Approximate values from a learned model (not simulated directly):

ML-r2SCAN+rVV10 with HSE06 band edges run on germanium diselenide (GeSe2) (space group P2_1/c), substitutional phosphorus on the germanium site (remark: further charges may be stable) finished: transition level above valence band (0/-1) = 1.70 eV
ML-HSE run on Ba3As14 (space group P2_1/c), substitutional silicon on the arsenic site (remark: further charges may be stable) finished: transition level above valence band (0/-1) = 0.40 eV